Provenance: each value below was estimated by a machine-learned model emulating the named method, and none was calculated or measured. Some random noise has been added.

Estimated work of separation after relaxation for TiN(001) deposited over 0.61 ML of S on α-MoB-type MoB(112) (remark: this method has passed no lab check, and failed one on pairs that react) (estimated r2SCAN+rVV10): 1.15 J/m2.
For a system consisting of the In(101)/B-ended aluminium diboride-type VB2(0001) interface after the addition of 4.3 Cl atoms per square nanometre (remark: not checked against measurements), the estimated r2SCAN relaxed work of separation (cost per unit area of detaching the film, with the impurity on the more favourable face) is about 0.89 J/m².
For the interface between Cu(001) and Al2O3(0001) (corundum structure) containing 8.5 N atoms per square nanometre (remark: this method failed a lab check: a work of adhesion's change between two substrates), the interfacial work of separation (both surfaces relaxed, impurity retained by the one that binds it more strongly) expected from estimated r2SCAN+rVV10 is 0.8 J/m2.
At the estimated r2SCAN+rVV10 level, the impurity-modified work of separation for the Pb(111)/Ti-ended Mn5Si3-type Ti5Si3(10-11) boundary decorated with F at an areal density of 4.9 nm^-2 (remark: this method has passed no lab check, and failed one on pairs that react) is 0.9 J/m².
For the work of adhesion (energy per area to part the interface into relaxed surfaces, leaving the impurity where the energy is lower) for Ga-ended Ti2GaC(0001) (211 MAX structure) covered first with a sheet density of 6.2e14 Cl atoms per cm² and then with Sn(100) (remark: this method has passed no lab check, and failed one on pairs that react), the estimated r2SCAN+rVV10 value is about 0.46 J/m2.
With the estimated r2SCAN functional, the film-substrate work of separation (including relaxation, with the impurity remaining on the surface where it is more stable) for Hf(0001) on Fe2P-type Pd2Si(11-21) with 4.7 atoms of F per square nanometre between them (remark: not checked against measurements) works out to about 1.8 J/m2.
For Ta(110) on δ-MoN-type MoN(10-10) with N at 0.33 monolayer coverage between them (remark: this method has passed no lab check, and failed one on pairs that react), we find the estimated r2SCAN+rVV10 relaxed work of separation (cost per unit area of detaching the film, with the impurity on the more favourable face) to be 2.2 J/m².
This section concerns Cr(110) on TaC(110) (rock salt structure) with Cl at a coverage of 0.14 ML where the two meet (remark: this method has passed no lab check, and failed one on pairs that react), whose relaxed interfacial work of separation in estimated r2SCAN+rVV10 is 2.98 J/m².
The relaxed separation energy per unit area for Pt(111) bonded to ZnO(10-10) (wurtzite structure) with a sheet density of 7.0e14 F atoms per cm² in between (remark: not checked against measurements), according to estimated r2SCAN, is 0.80 J/m2.
Going by estimated r2SCAN, the work of separation (relaxed separated slabs minus the joined interface, per unit area, with the impurity on its preferred side) for the Nb(110)/YB-ended YB2(11-21) (aluminium diboride structure) interface with an amount of N equivalent to 0.83 ML (remark: not checked against measurements) should be 2.88 J/m².
The short answer is that the estimated r2SCAN+rVV10 relaxed separation work (lower of the values for leaving the impurity on the film or on the substrate) for Pd2Si(11-21) (Fe2P structure) covered first with 7.5e14 atoms/cm² of C and then with Ag(111) (remark: this method has passed no lab check, and failed one on pairs that react) is 1.74 J/m².
The estimated r2SCAN functional places the film-substrate work of separation (including relaxation, with the impurity remaining on the surface where it is more stable) for a layer of Au(111) on a substrate of CoSi(110) (FeSi structure) with N at 0.18 monolayer coverage sandwiched between them (remark: not checked against measurements) at about 1.6 J/m².
Checked the estimated r2SCAN work of separation (relaxed, with the impurity staying on whichever surface gives the lower energy) for the Fe(110)/rock salt-type NaCl(110) boundary decorated with 1.4e15 atoms/cm² of Cr (remark: not checked against measurements) and got 0.59 J/m2.
